Estimates for ideal, clean interfaces

compound  method  remark  result
Pm-3m BaZrO3(100)/P-43n Ag3PO4(100)  ML-r2SCAN+rVV10  -  work of interfacial separation 1.63 J m⁻²
C2/c Cu6Sn5(100)/Fddd Sc2Te3(001)  ML-r2SCAN+rVV10  this method failed a lab check: work of separation  work of interfacial separation 0.87 J m⁻²
Cmcm YGe(001)/P6_3mc BeO(10-10)  ML-r2SCAN+rVV10  this method failed a lab check: work of separation  work of interfacial separation 0.94 J m⁻²
Fdd2 Y3Ge5(010)/P6/mmm BaAg5(11-21)  ML-r2SCAN+rVV10  -  work of interfacial separation 1.54 J m⁻²
Pm-3m TiIr3(100) on I4/mcm Mo2B(001)  ML-r2SCAN+rVV10  -  work of interfacial separation 6.72 J m⁻²
Pm-3m KZnF3(100)/P4/nmm PrOI(001)  ML-r2SCAN+rVV10  -  work of interfacial separation 0.37 J m⁻²
Fd-3m ScNi2(111)/Cmcm Hf3AlN(001)  ML-r2SCAN+rVV10  -  work of interfacial separation 3.95 J m⁻²
Na(110) on HfN(110) (rock salt structure)  ML-r2SCAN+rVV10  this method has passed no lab check, and failed one on pairs that react  work of separation (WoS) 1.46 J m⁻²
P4/nmm ZrSiS(001)/Fm-3m NbN(100)  ML-r2SCAN+rVV10  -  work of interfacial separation 1.2 J m⁻²
Fd-3m ZrMo2(111)/Fm-3m Rh(111)  ML-r2SCAN+rVV10  -  work of interfacial separation 5.9 J m⁻²
Pnma Cd2GeAs4(001) on Pnma Sr3SiO(010)  ML-r2SCAN+rVV10  -  work of interfacial separation 1.12 J m⁻²
Pnma Sn2S3(001)/P-3m1 CaI2(0001)  ML-r2SCAN+rVV10  -  work of interfacial separation 0.17 J m⁻²
Fm-3m TaC(100)/I4/mcm Ba3SiO5(001)  ML-r2SCAN+rVV10  this method failed a lab check: work of separation  work of interfacial separation 1.25 J m⁻²
Pm-3m HfIr3(100)/I4_1md NbAs(001)  ML-r2SCAN+rVV10  -  work of interfacial separation 5.55 J m⁻²
I4/mmm WSi2(001)/R-3m SrZrN2(10-14)  ML-r2SCAN+rVV10  this method failed a lab check: work of separation  work of interfacial separation 1.3 J m⁻²
Na(110) on Nb2C(01−12) (anti-CdI2 structure)  ML-r2SCAN+rVV10  this method has passed no lab check, and failed one on pairs that react  work of separation (WoS) 1.13 J m⁻²